Approximate values from a learned model for known or invented materials.

ML-r2SCAN+SOC run on Sn4InZn3LiS10 (P1, No. 1) finished: SOC-induced conduction-band spin splitting = 13.8 meV